Calculated results with some random noise added

When the La_Hf-Zr_Hf complex in monoclinic HfO2 is calculated with approximate HSE06 (remark: the host may rearrange around La_Hf(+1)), the complex binding energy for total charge +1 is -0.02 eV.